Q: What does ML-r²SCAN with spin–orbit coupling give for O4H12BrN [P4/nmm]?
A: The spin-splitting parameter α of the valence band is 0.000 eV Å.

Q: What does ML-r2SCAN meta-GGA give for TaZrScO6 [P42nm]?
A: The largest piezoelectric shear constant d is 1.1 pC/N.

Task: estimate the ML-r²SCAN+rVV10 with HSE06 band edges result for a H interstitial defect in VNbCu6Te8 [P-42m] (at the chemical potential limit most favorable to the defect) (remark: further charges may be stable).
Answer: defect formation energy ΔHD,q (q = -1, EF = EV) 2.7 eV

Task: estimate the ML-r²SCAN+rVV10 result for the (100) facet of Li2GeTe3 [Cc] (from the bulk band edges).
Answer: EA 4.3 eV

Task: estimate the ML-r2SCAN meta-GGA result for Ga4HgSb4Se [R3m].
Answer: predicted aV (lowest direct gap) -5.3 eV

Task: estimate the ML-r2SCAN meta-GGA result for yttrium scandate (YScO3) [P6222].
Answer: h⁺ polaron binding energy 306 meV

Task: estimate the ML-r2SCAN meta-GGA result for RhNi2Zr2 [P4/mbm].
Answer: binding energy per atom relative to free atoms (SOC included) 5.7 eV per atom

Task: estimate the ML-r2SCAN meta-GGA result for Ir2YbSi2 [I4/mmm].
Answer: magnetic polarization J 0.02 T

Task: estimate the ML-r2SCAN meta-GGA result for AuAg3Mn4 [I4/mmm].
Answer: interband ε2 at 5 eV 5.5

Q: What does ML-r2SCAN meta-GGA give for ZrLa2SrO6 [R3]?
A: The E is 124 GPa.

Task: estimate the ML-r2SCAN meta-GGA result for PdScSi2 [Cmcm].
Answer: C_abs/V of a small sphere in water (700–1350 nm) 5.7 μm²/μm³

Task: estimate the ML-r2SCAN meta-GGA result for Co3CuSn [Pmma].
Answer: product of resistivity and electron mean free path along the most favourable axis 10 ×10⁻¹⁶ Ω m²

Q: What does ML-r²SCAN+rVV10 shifted to the HSE06 gap give for YAl2GaSb2Se2 [P21]?
A: The refractive index along the c axis at 589 nm is 3.7.

Task: estimate the ML-r2SCAN meta-GGA result for MnMgTb [P63/mmc].
Answer: 633 nm reflectance 57 %

Task: estimate the ML-r2SCAN meta-GGA result for Y3CoSi3 [C2/m].
Answer: Debye temperature 460 K

Task: estimate the ML-r2SCAN meta-GGA result for Sr5P2As [I4/mcm].
Answer: bulk modulus B 39 GPa